* LiTlTcBr6 in P-31c: ML-HSE06 electronic contribution to the dielectric constant 4.52
* Ca1 F6 Mn1 Zn1 in P1, triclinic: ML-HSE06 electronic contribution to the dielectric constant 2.19
* Mg2 N11 Os1 Si5 Sr3 in Cm, monoclinic: ML-HSE06 electronic contribution to the dielectric constant 4.85
* Ag1 Al1 La2 S5 in Cmc21, orthorhombic: ML-r²SCAN electronic contribution to the dielectric constant 6.97
* Fe1 O4 Os1 in Pnc2, orthorhombic: ML-HSE06, on the structure from r2SCAN+U HSE06 electronic dielectric constant 9.5
* Ba4 Mg1 O12 Si3 Sr1 in P1, triclinic: ML-r²SCAN high-frequency dielectric constant ε_∞ (r2SCAN) 3.06
* Mn1 O4 Pu1 in Imma, orthorhombic: ML-r2SCAN+U and HSE06 electronic contribution to the dielectric constant 6.48
* ordered K0.6Na0.4Ag2AsS4 in Cc, monoclinic: ML-r²SCAN high-frequency dielectric constant ε_∞ (r2SCAN) 5.73
* Cu1 F6 Pd1 Tl2 in I4/mmm, tetragonal: ML-r2SCAN and HSE06 electronic contribution to the dielectric constant 3.55
* Ba2 H6 O6 Zn1 in P21/c, monoclinic: ML-HSE06 electronic contribution to the dielectric constant 2.92
* Na2N2O4 in P21/c: ML-r²SCAN electronic contribution to the dielectric constant 2.24
* Ge4 K15 S6 Te5 in P1, triclinic: ML-r²SCAN high-frequency dielectric constant ε_∞ (r2SCAN) 4.27
* Na2CdS2 in Ibam: ML-HSE06 electronic contribution to the dielectric constant 4.04
* RbY2AgS4O16 in P1: ML-PBEsol+U electronic contribution to the dielectric constant 2.77
* ZnCa4O5 in I4/m: ML-r²SCAN high-frequency dielectric constant ε_∞ (r2SCAN) 3.81
* Br6 Cs1 Li1 U1 in R3m, rhombohedral: ML-r2SCAN+U+rVV10 and HSE06 electronic contribution to the dielectric constant 2.94
* ZnBe2S3 in P3m1: ML-r²SCAN high-frequency dielectric constant ε_∞ (r2SCAN) 5.17
* Ge1 O18 Ta2 Zr6 in C2/c, monoclinic: ML-r²SCAN electronic contribution to the dielectric constant 5.20
* Cl2 O5 Sr3 Tm2 in I4/mmm, tetragonal: ML-HSE06 electronic contribution to the dielectric constant 3.28
* Cs2KLiF6 in Fm-3m: ML-r2SCAN and HSE06 electronic contribution to the dielectric constant 2.37
* BaGa4O7 in P63/m: ML-r²SCAN high-frequency dielectric constant ε_∞ (r2SCAN) 3.56
* C15H12S4 in P213, cubic: ML-r²SCAN high-frequency dielectric constant ε_∞ (r2SCAN) 3.18
* Hf7 Mo3 O26 Zn4 in C2/c, monoclinic: ML-r²SCAN high-frequency dielectric constant ε_∞ (r2SCAN) 5.19
* Ge1 Mo1 Se5 in Pc, monoclinic: ML-HSE06 electronic contribution to the dielectric constant 7.79